RbLaHgTe3 in Cmcm by ML-r2SCAN+rVV10 -> electron effective mass 0.28 m_e
Na4La3ScS8 in R-3m by ML-r2SCAN+rVV10 -> electron effective mass 0.84 m_e
Ni(S3)2 in C2 by ML-DFT-r2SCAN -> electron effective mass 1.23 m_e
MnAl2GaRhO7 in P4122 by ML-DFT-r2SCAN -> electron effective mass 2.29 m_e
CuV2O6 in P-1 by ML-r2SCAN+U -> electron effective mass 5.0 m_e
K2ZnNiO4 in P2/c by ML-DFT-r2SCAN -> electron effective mass 3.2 m_e
Nb4Pt5Ge5 in I-4 by ML-DFT-r2SCAN -> electron effective mass 0.59 m_e
CaMg2Bi6O15 in C2 by ML-DFT-r2SCAN -> electron effective mass 1.14 m_e
ZnC2H6 in P21/c by ML-r2SCAN+rVV10 -> electron effective mass 0.87 m_e
RaPuO4 in C2/m by ML-DFT-r2SCAN -> electron effective mass 4.6 m_e
C10H8CdF2Br2N2 in P21/c by ML-r2SCAN+rVV10 -> electron effective mass 5.4 m_e
TlRh(SO4)2 in C2/m by ML-DFT-r2SCAN -> electron effective mass 1.69 m_e